ML-DFT (r2SCAN) predicts that CeHf7O16 in P-1 has a hole effective mass mp* of 3.0 m_e.
ML-r2SCAN+U gives Ca2HoTaO6 in P-1 a hole effective mass mp* of 4 m_e.
ML-DFT (r2SCAN) predicts that Si2As2O7 in P-3 has a hole effective mass mp* of 3.0 m_e.
ML-r2SCAN+rVV10 gives C16H10CdN4Se4 in C2 a hole effective mass mp* of 5 m_e.
ML-r2SCAN+U+rVV10 gives In2LaTiF8 in P-1 a hole effective mass mp* of 4 m_e.
ML-r2SCAN+U predicts that BaSn2(PO4)2 in P1 has a hole effective mass mp* of 1.9 m_e.
ML-r2SCAN+rVV10 predicts that SrAu2Br8 in I422 has a hole effective mass mp* of 2.4 m_e.
ML-r2SCAN+U gives Sc3Ca2Sb3O14 in P1 a hole effective mass mp* of 4 m_e.
ML-DFT (r2SCAN) predicts that Mg2Ga3IrO8 in R-3m has a hole effective mass mp* of 5 m_e.
ML-HSE06 with spin-orbit coupling where it matters, averaged at 300 K, over all directions gives Al3AsO3 in P2221 (carriers: holes) an average hole effective mass (HSE06) of 0.8 m_e.
ML-r2SCAN+rVV10 predicts that Zr6Sn2RuO18 in P3m1 has a hole effective mass mp* of 12 m_e.
ML-DFT (r2SCAN) predicts that Pb3P6O6N8 in P-3 has a hole effective mass mp* of 1.4 m_e.
ML-r2SCAN+rVV10 predicts that SrBeF4 in I41/a has a hole effective mass mp* of 12 m_e.
ML-r2SCAN+rVV10 predicts that Cs3Rb8Nb3Br14Cl12 in P4mm has a hole effective mass mp* of 2.2 m_e.
ML-r2SCAN+U gives Mn13O16(PO4)2 in Pma2 a hole effective mass mp* of 5 m_e.
ML-DFT (r2SCAN) gives Tl2Cu2HfSe5 in C2/m a hole effective mass mp* of 0.6 m_e.